Machine-learning estimates, not calculations

surrogate r2SCAN+rVV10 gives the In(110)/BaO<sub>2</sub>(110) interface (remark: this method failed a lab check: work of separation) a W<sub>sep</sub> of 0.46 J m⁻².
surrogate r2SCAN+rVV10 gives P4/mmm MnPt(110) on P63/mmc V2AlC(10-10) a W<sub>sep</sub> of 2.74 J m⁻².
surrogate r2SCAN+rVV10 gives Im-3m Mo(100) on I4/mmm WSi2(101) a W<sub>sep</sub> of 4.55 J m⁻².
surrogate r2SCAN+rVV10 predicts that the Bi<sub>3</sub>Se<sub>4</sub>(0001)/ZnTe(111)A interface (remark: this method failed a lab check: work of separation) has a W<sub>sep</sub> of 0.31 J m⁻².
surrogate r2SCAN+rVV10 predicts that Pm-3m YbIn(100) on Pnma GdGaO3(001) (remark: this method failed a lab check: work of separation) has a W<sub>sep</sub> of 1.59 J m⁻².
surrogate r2SCAN+rVV10 gives the CuAu<sub>3</sub>(111)/Ba<sub>3</sub>P<sub>2</sub>O<sub>8</sub>(0001) interface (remark: this method failed a lab check: work of separation) a W<sub>sep</sub> of 0.52 J m⁻².
surrogate r2SCAN+rVV10 gives the P<sub>2</sub>O<sub>5</sub>(100)/TlBr(110) interface a W<sub>sep</sub> of 0.15 J m⁻².
surrogate r2SCAN+rVV10 gives the KPrS<sub>2</sub>(0001)/CaMg<sub>2</sub>Sb<sub>2</sub>(0001) interface a W<sub>sep</sub> of 0.31 J m⁻².
surrogate r2SCAN+rVV10 predicts that the CaIn<sub>2</sub>P<sub>2</sub>(0001)/SrBr<sub>2</sub>(100) interface has a W<sub>sep</sub> of 0.76 J m⁻².
surrogate r2SCAN+rVV10 predicts that the Ba<sub>3</sub>TiS<sub>5</sub>(001)/CsBr(100) interface has a W<sub>sep</sub> of 0.67 J m⁻².
surrogate r2SCAN+rVV10 predicts that wurtzite-structured ZnO(11−20) with a Ba(110) overlayer (remark: this method failed a lab check: a work of adhesion's change between two substrates) has a W<sub>sep</sub> of 1.51 J m⁻².
surrogate r2SCAN+rVV10 predicts that the Sb<sub>2</sub>Te(0001)/VIr<sub>3</sub>(110) interface has a W<sub>sep</sub> of 2.63 J m⁻².
surrogate r2SCAN+rVV10 gives Pm-3m YMg(110) on Fm-3m ZrC(100) a W<sub>sep</sub> of 2.08 J m⁻².
surrogate r2SCAN+rVV10 predicts that the ZrC(100)/MgIn<sub>2</sub>S<sub>4</sub>(100) interface (remark: this method failed a lab check: work of separation) has a W<sub>sep</sub> of 1.04 J m⁻².
surrogate r2SCAN+rVV10 predicts that the CrSb(0001)/Mo<sub>2</sub>B(101) interface has a W<sub>sep</sub> of 3.56 J m⁻².
surrogate r2SCAN+rVV10 gives the ThNi<sub>2</sub>(10-10)/RbTbS<sub>2</sub>(10-14) interface (remark: this method failed a lab check: work of separation) a W<sub>sep</sub> of 1.64 J m⁻².
surrogate r2SCAN+rVV10 predicts that the Sc<sub>2</sub>O<sub>2</sub>S(0001)/Ca<sub>5</sub>P<sub>3</sub>O<sub>12</sub>F(0001) interface has a W<sub>sep</sub> of 0.71 J m⁻².
surrogate r2SCAN+rVV10 gives the hexagonal Co(0001)/MgF<sub>2</sub>(101) interface (remark: this method failed a lab check: work of separation) a W<sub>sep</sub> of 0.53 J m⁻².
surrogate r2SCAN+rVV10 predicts that Fm-3m Au(111) on C2/m MnPS3(001) (remark: this method failed a lab check: work of separation) has a W<sub>sep</sub> of 0.47 J m⁻².
surrogate r2SCAN+rVV10 gives the Pd(100)/YB<sub>4</sub>(001) interface a W<sub>sep</sub> of 3.94 J m⁻².
surrogate r2SCAN+rVV10 gives the InBi(001)/Nb<sub>2</sub>GaC(0001) interface a W<sub>sep</sub> of 2.42 J m⁻².
surrogate r2SCAN+rVV10 gives Mn5Si3-structured Ti<sub>5</sub>Si<sub>3</sub>(10−10) with a Ga(010) overlayer (remark: this method has passed no lab check, and failed one on pairs that react) a W<sub>sep</sub> of 2.53 J m⁻².
surrogate r2SCAN+rVV10 gives P63/mcm Zr5Si3(10-10) on Fm-3m ErAs(100) a W<sub>sep</sub> of 2.3 J m⁻².
surrogate r2SCAN+rVV10 gives the CoGa<sub>3</sub>(111)/BaSe<sub>3</sub>(100) interface (remark: this method failed a lab check: work of separation) a W<sub>sep</sub> of 1.32 J m⁻².
surrogate r2SCAN+rVV10 gives the TbMg(100)/Si(110) interface (remark: this method failed a lab check: work of separation) a W<sub>sep</sub> of 3.05 J m⁻².
surrogate r2SCAN+rVV10 gives the tetragonal YSi<sub>2</sub>(103)/Sr<sub>2</sub>NI(10-14) interface (remark: this method failed a lab check: work of separation) a W<sub>sep</sub> of 1.11 J m⁻².
surrogate r2SCAN+rVV10 gives the RuO<sub>2</sub>(110)/VN(100) interface a W<sub>sep</sub> of 2.16 J m⁻².
surrogate r2SCAN+rVV10 gives the HfH<sub>2</sub>(112)/Na(110) interface a W<sub>sep</sub> of 0.99 J m⁻².
surrogate r2SCAN+rVV10 predicts that the Mo<sub>3</sub>Si(110)/ScPt<sub>3</sub>(110) interface has a W<sub>sep</sub> of 5.45 J m⁻².
surrogate r2SCAN+rVV10 predicts that the Ta(111)/RbHoSe<sub>2</sub>(10-14) interface (remark: this method failed a lab check: work of separation) has a W<sub>sep</sub> of 1.42 J m⁻².
surrogate r2SCAN+rVV10 predicts that the BaMg<sub>2</sub>Bi<sub>2</sub>(0001)/CdSnP<sub>2</sub>(110) interface has a W<sub>sep</sub> of 0.85 J m⁻².
surrogate r2SCAN+rVV10 predicts that the NdCd(110)/TiRu(111) interface has a W<sub>sep</sub> of 3.37 J m⁻².